Neural-network predictions for possibly hypothetical materials.

Q: What does ML-r²SCAN give for Fe3Sc [Cmcm, orthorhombic]?
A: The rms Fermi velocity is 3.77 ×10⁵ m/s.